Machine-learning estimates, not calculations

ML-estimated r²SCAN+rVV10 gives a Fd-3m Ge(100)/Fm-3m CaTe(100) stack a work per unit area to separate the interface into two free surfaces of 0.67 J/m^2.
ML-estimated r²SCAN+rVV10 gives a Pnma Pt2Ge3(001)/P6/mmm ScB2(11-20) stack a work per unit area to separate the interface into two free surfaces of 3.64 J/m^2.
ML-estimated r²SCAN+rVV10 gives a film of Ga(010) on orthorhombic perovskite-structured NaTaO3(010) (remark: this method failed a lab check: a work of adhesion's change between two substrates) a reversible work per unit area to separate the interface into two free surfaces of 0.54 J/m^2.
ML-estimated r²SCAN+rVV10 predicts that P-3m1 Ta2C(10-10) on P212121 GeF2(101) (remark: this method failed a lab check: work of separation) has a work per unit area to separate the interface into two free surfaces of 3.02 J/m^2.
ML-estimated r²SCAN+rVV10 predicts that I41/amd Sn(100) on Cmcm DyCl3(010) (remark: this method failed a lab check: work of separation) has a work per unit area to separate the interface into two free surfaces of 0.32 J/m^2.
ML-estimated r²SCAN+rVV10 predicts that Ima2 Sr2In2O5(100) on I-4 ZnGa2Te4(100) has a work per unit area to separate the interface into two free surfaces of 1 J/m^2.
ML-estimated r²SCAN+rVV10 gives Ca(001) on YOF(0001) (rhombohedral oxyfluoride structure) (remark: this method failed a lab check: a work of adhesion's change between two substrates) a reversible work per unit area to separate the interface into two free surfaces of 0.63 J/m^2.
ML-estimated r²SCAN+rVV10 gives a P4/mmm FePd(001)/P6/mmm FeSn(10-10) stack a work per unit area to separate the interface into two free surfaces of 3.45 J/m^2.
ML-estimated r²SCAN+rVV10 gives a film of Zr(0001) on Ca-terminated orthorhombic perovskite-structured CaZrO3(010) (remark: this method failed a lab check: a work of adhesion's change between two substrates) a reversible work per unit area to separate the interface into two free surfaces of 1.68 J/m^2.
ML-estimated r²SCAN+rVV10 predicts that a Fd-3m HfMo2(111)/R-3m B6P(01-12) stack (remark: this method failed a lab check: work of separation) has a work per unit area to separate the interface into two free surfaces of 4.57 J/m^2.
ML-estimated r²SCAN+rVV10 predicts that Pmmn CuTe(001) on P42/mnm FeF2(001) (remark: this method failed a lab check: work of separation) has a work per unit area to separate the interface into two free surfaces of 0.42 J/m^2.
ML-estimated r²SCAN+rVV10 gives a Pm-3n Mo3Ga(100)/Pna2_1 LiB3O5(100) stack (remark: this method failed a lab check: work of separation) a work per unit area to separate the interface into two free surfaces of 1.18 J/m^2.
ML-estimated r²SCAN+rVV10 predicts that P2/c ScNbO4(010) on Pnma Mg2SiO4(010) has a work per unit area to separate the interface into two free surfaces of 1.8 J/m^2.
ML-estimated r²SCAN+rVV10 predicts that a Cmcm TiSi2(010)/P-3m1 Ac2O3(0001) stack (remark: this method failed a lab check: work of separation) has a work per unit area to separate the interface into two free surfaces of 1.73 J/m^2.
ML-estimated r²SCAN+rVV10 predicts that a P6_3/mmc Ti2AlC(0001)/Fm-3m MgO(100) stack (remark: this method failed a lab check: work of separation) has a work per unit area to separate the interface into two free surfaces of 0.95 J/m^2.
ML-estimated r²SCAN+rVV10 predicts that a Pm-3m LaCd(100)/R-3c InBO3(10-14) stack (remark: this method failed a lab check: work of separation) has a work per unit area to separate the interface into two free surfaces of 2.7 J/m^2.
ML-estimated r²SCAN+rVV10 gives an Im-3m Nb(110)/Pm-3n V3Sb(110) stack a work per unit area to separate the interface into two free surfaces of 4.67 J/m^2.
ML-estimated r²SCAN+rVV10 gives an I-42d AgAlS2(110)/P-3m1 ZrSe2(0001) stack a work per unit area to separate the interface into two free surfaces of 0.22 J/m^2.
ML-estimated r²SCAN+rVV10 predicts that an Amm2 BaTiO3(100)/P-4m2 AlInAs2(001) [zincblende (100)] stack has a work per unit area to separate the interface into two free surfaces of 1.2 J/m^2.
ML-estimated r²SCAN+rVV10 predicts that a film of Ni(111) on Mo-terminated rhombohedral MoB2-structured MoB2(0001) (remark: this method has passed no lab check, and failed one on pairs that react) has a reversible work per unit area to separate the interface into two free surfaces of 4.84 J/m^2.
ML-estimated r²SCAN+rVV10 gives R-3m Bi(0001) on I4/mcm W2B(101) a work per unit area to separate the interface into two free surfaces of 2.06 J/m^2.
ML-estimated r²SCAN+rVV10 gives an I4/mmm SrGa4(112)/F-43m ScPdSb(100) stack (remark: this method failed a lab check: work of separation) a work per unit area to separate the interface into two free surfaces of 1.72 J/m^2.
ML-estimated r²SCAN+rVV10 predicts that a P6_3/mmc MnAs(10-10)/Fm-3m Na2O(111) stack (remark: this method failed a lab check: work of separation) has a work per unit area to separate the interface into two free surfaces of 0.46 J/m^2.
ML-estimated r²SCAN+rVV10 predicts that a F-43m AlP(100)/I4/mmm Ba2PbO4(001) stack has a work per unit area to separate the interface into two free surfaces of 1.3 J/m^2.
ML-estimated r²SCAN+rVV10 predicts that Im-3m W(110) on Pm-3m LaCd(110) has a work per unit area to separate the interface into two free surfaces of 3 J/m^2.
ML-estimated r²SCAN+rVV10 gives a Fm-3m NdTe(100)/Fm-3m CaF2(111) stack (remark: this method failed a lab check: work of separation) a work per unit area to separate the interface into two free surfaces of 0.45 J/m^2.
ML-estimated r²SCAN+rVV10 gives a C2/m TaAs2(20-1)/P6_3/m Ti3Se4(10-10) stack a work per unit area to separate the interface into two free surfaces of 1.46 J/m^2.
ML-estimated r²SCAN+rVV10 gives P42/mnm MoO2(101) on Pm-3m CsCl(110) (remark: this method failed a lab check: work of separation) a work per unit area to separate the interface into two free surfaces of 0.62 J/m^2.
ML-estimated r²SCAN+rVV10 predicts that a Cmcm YSi(001)/Cmcm SrSn(111) stack has a work per unit area to separate the interface into two free surfaces of 1.07 J/m^2.
ML-estimated r²SCAN+rVV10 gives a P4/mmm FePt(001)/Fm-3m TbN(100) stack (remark: this method failed a lab check: work of separation) a work per unit area to separate the interface into two free surfaces of 2.68 J/m^2.
ML-estimated r²SCAN+rVV10 gives a Fm-3m Ac(111)/Pmmn RuB2(110) stack a work per unit area to separate the interface into two free surfaces of 2.77 J/m^2.
ML-estimated r²SCAN+rVV10 gives a Fm-3m Ir2P(100)/P6_3/mmc Ta4AlC3(0001) stack a work per unit area to separate the interface into two free surfaces of 6.67 J/m^2.